At the ML-HSE06 level, BaSrV$_4$N$_8$ (P-31m, #162) shows a predicted electronic band gap of 2.35 eV. According to ML-r²SCAN, a (100) slab of YScNiRu (F-43m, #216) has a work function of 3.47 eV.